Approximate values: calculated results with some random noise added.

Note that the approximate DFT-r2SCAN E_bind (energy cost of separating the pair) for (H_{i}–H_{i})^{••} formed from H_{i}^{•} + H_{i}^{•} for a complex of an interstitial H atom and an interstitial H atom in 2H-WSe2 is about -0.33 eV.
We report the approximate r2SCAN (VASP, relaxed) E_seg (bulk → site) for the aluminum interstitial at site 2, surrounded by 4 Ge and 1 Si atoms, in an amorphous Ti0.50(Si,Ge)0.50 contact layer on Si0.5Ge0.5 (sample 11) as about -0.36 eV.
The approximate r2SCAN (VASP, relaxed, k points: 4) functional places the electron SBH shift for Al for Si in plane 4 (site 1, with 4 Si as neighbours) at a contact of amorphous Ti0.50Si0.50 on Si, sample 14 at 0.45 eV.
Here the segregation energy from bulk GaN for a substitutional Mg impurity (Al or Ga site) at the Al0.25Ga0.75N/GaN(0001) interface (2.85×10¹⁴ per cm²) is given by approximate DFT-r2SCAN as about 0.0 eV.
